Crystal; Space group; System; Theory; Remark; Result
TiTe2; Fd-3m; -; ML-r2SCAN meta-GGA; -; formation enthalpy -0.79 eV atom⁻¹
O8P2SnSr; No. 15; chlorine on the oxygen site, at the defect's most favorable μ limit; ML-r2SCAN with HSE06 band edges; further charges may be stable; defect formation energy E^f for a mid-gap Fermi level 1.16 eV
CuF6La; No. 148; -; ML-r2SCAN meta-GGA; -; hole mass 16.7 m_0
TiAl3(001) (I4/mmm) contact to CaS(100) (Fm-3m); -; -; ML-r2SCAN+rVV10 with HSE06 band edges; this method failed a lab check; barrier height Φ_Bn 0.56 eV